Learned estimates of DFT results for known or invented materials (not calculations).

LaPdRh2 (space group P4/mmm, tetragonal) / ML-r²SCAN / stiffness coefficient c12: 116 GPa
AlScSi (space group P-62m, hexagonal) / ML-r²SCAN / mean acoustic wave velocity: 5.14 km/s